Estimates, from a fitted model

Columns: ML-estimated Debye temperature [K]; ML-estimated volume per atom [Å³]; ML-estimated Young's modulus [gigapascals]
cadmium indium copper sulfide Cd2InCuS4 (#216) = 240 23.0 57
NdGe8Cr4 = 370 15.97 170
TiFeCoPt intermetallic = 350 13.34 200
SrNaBi2 intermetallic = 150 32.5 41
Y0.872Hf0.208Si0.0736Al0.8464 = 330 23.3 110
As2VTe4 = 190 26.2 57
strontium vanadium arsenide SrV2As2 = 280 19.91 100
Ni6CS6 (Fd-3m) = 380 14.16 130